Surrogate-model predictions

## rock salt zirconium(III) nitride, diffusion of Zr-site Na via Zr vacancies
surrogate r2SCAN results
migration barrier: 3.47 eV

## gallium mononitride, Se_i diffusion, charge state 0
surrogate HSE06 results
migration barrier: 1.33 eV

## YOF [R-3m], Na migration by the interstitial mechanism, rhombohedral, charge +1
estimated HSE06 results
migration barrier: 1.36 eV

## 3C-carborundum, Mg_i diffusion, charge state +2
surrogate r2SCAN results
migration barrier: 2.44 eV